Machine-learning estimates, not calculations

Formula; Space group; System; Method; Remark; Result
HfSiO4; I41/amd; Ge on Si's site next to interstitial K; surrogate HSE06 hybrid DFT; -; binding energy Eb (Ge_Si²⁻ + K_i⁺ ⇌ (Ge_Si–K_i)⁻, > 0 is attractive) 1.57 eV
monoclinic HfO2; -; complex of a substitutional Re impurity at the Hf site and a substitutional Ca impurity at the Hf site; ML-HSE06 hybrid DFT; -; binding energy Eb (Ca_Hf²⁻ + Re_Hf⁺ ⇌ (Ca_Hf–Re_Hf)⁻, > 0 is attractive) 0.65 eV
zinc-blende InP; F-43m; Cr diffusing interstitially, 2+ charge state; ML-estimated HSE06 hybrid DFT; -; migration barrier 0.99 eV
anatase TiO2; I4_1/amd; F diffusing interstitially, 1+ charge state; ML-r2SCAN meta-GGA; -; migration barrier 1.65 eV
CuAu-type In0.5Ga0.5As; -; complex of Mn at an interstitial site and a substitutional Hf impurity at the In site, long-range-ordered alloy; estimated HSE06 hybrid DFT; -; binding energy Eb (EF at the CBM, > 0 is attractive) 0.17 eV
diamond cubic Si; Fd-3m; interstitial Co next to interstitial Fe; ML-predicted HSE06 hybrid DFT; shallow levels aren't counted; (+/0) defect level above the top of the valence band 1.02 eV
4H-SiC; P6_3mc; vacancy-mediated Re diffusion on the C sublattice, 1- charge state; ML-predicted HSE06 hybrid DFT; -; migration barrier 4.11 eV
hexagonal GaN; -; complex of a substitutional P impurity at the N site and a substitutional Hf impurity at the Ga site; ML-estimated HSE06 hybrid DFT; -; binding energy Eb (EF at midgap, > 0 is attractive) -0.22 eV